Estimates, from a fitted model

# ML-estimated band gap [electron volts]; ML-estimated static dielectric constant
monoclinic Pr2P3N7 (C2/c, monoclinic): 3.80, 14.2
cubic Be0.994Cr1.2Ga0.003O4.801 (Fd-3m, cubic): 2.41, 5.3
GdScSe0.5S2.5 (Pnma): 1.91, 20.8
Ca4B3TeO9: 4.35, 10.2
Bi10Se9S6: 0.41, 83
Rh(SeO4)F: 2.28, 6.6
Sb1.75Te3P0.25: 0.41, 188
Cs2SnI4.69Br1.31: 1.43, 8.2